Estimated by a model fitted to DFT

Q: What does estimated r2SCAN+rVV10 give for Cmce P(010) on I4/mmm CaO2(001)?
A: The work of separation W_sep is 1.37 J/m^2.

Q: What does estimated r2SCAN+rVV10 give for cubic MgAu(111) with a tetragonal tungsten disilicide (001) overlayer?
A: The work of separation W_sep is 2.3 J/m^2.

Q: What does estimated r2SCAN+rVV10 give for P-31m Ta2N(10-10) on Fm-3m Cu(110)?
A: The work of separation W_sep is 3.3 J/m^2.

Q: What does estimated r2SCAN+rVV10 give for hexagonal niobium disilicide (0001) with a tetragonal molybdenum dioxide (100) overlayer?
A: The work of separation W_sep is 2.22 J/m^2.

Task: estimate the estimated r2SCAN+rVV10 result for trigonal Li₂CeP₂(101̄1) with an α-Al(111) overlayer (remark: this method failed a lab check: work of separation).
Answer: work of separation W_sep 1.12 J/m^2

Q: What does estimated r2SCAN+rVV10 give for cubic ScAuSn(110) with a hexagonal niobium diboride (0001) overlayer (remark: this method failed a lab check: work of separation)?
A: The work of separation W_sep is 3.54 J/m^2.

Q: What does estimated r2SCAN+rVV10 give for cation-ordered rock-salt lithium orthoniobate (110) with a pyrite-type palladium diarsenide (110) overlayer (remark: this method failed a lab check: work of separation)?
A: The work of separation W_sep is 0.61 J/m^2.

Task: estimate the estimated r2SCAN+rVV10 result for P42/mnm SnO2(100) on Fm-3m Ba2MgWO6(110).
Answer: work of separation W_sep 1.45 J/m^2

Q: What does estimated r2SCAN+rVV10 give for rutile-type iridium oxide (110) with a titanium disilicide (001) [Cmcm] overlayer?
A: The work of separation W_sep is 3.42 J/m^2.

Task: estimate the estimated r2SCAN+rVV10 result for P63/mmc Cd(10-11) on P63/mmc Mg(10-10).
Answer: work of separation W_sep 1.35 J/m^2

Q: What does estimated r2SCAN+rVV10 give for cubic silver chloride (100) with a cubic germanium(110) overlayer?
A: The work of separation W_sep is 0.84 J/m^2.

Q: What does estimated r2SCAN+rVV10 give for orthorhombic strontium zirconate (001) with a cubic aluminum arsenide (110) overlayer?
A: The work of separation W_sep is 1.88 J/m^2.

Task: estimate the estimated r2SCAN+rVV10 result for face-centered cubic palladium(111) with a tetragonal zirconium monosulfide (001) overlayer.
Answer: work of separation W_sep 2.33 J/m^2

Q: What does estimated r2SCAN+rVV10 give for I4/mmm In(110) on Fm-3m ScAs(100)?
A: The work of separation W_sep is 0.91 J/m^2.

Q: What does estimated r2SCAN+rVV10 give for orthorhombic Pd₃Te₂(110) with a hexagonal rhenium(101̄0) overlayer?
A: The work of separation W_sep is 3.17 J/m^2.

Task: estimate the estimated r2SCAN+rVV10 result for low-BaSi₂O₅(100) with a cubic TbHg(111) overlayer (remark: this method failed a lab check: work of separation).
Answer: work of separation W_sep 1.13 J/m^2